Surrogate-model predictions

| crystal | symmetry | case | theory | binding energy of the pair in charge state +4 [eV] |
|---|---|---|---|---|
| monoclinic HfO2 | P21/c | single F atom replacing O paired with interstitial Cr at nearest-neighbour distance | ML-predicted HSE06 | -0.64 |